{"compound": "Rb3SbS3Se", "space_group": "R3m", "system": "(11-20) surface plane", "method": "ML-r2SCAN+rVV10", "IP [eV]": 4.21}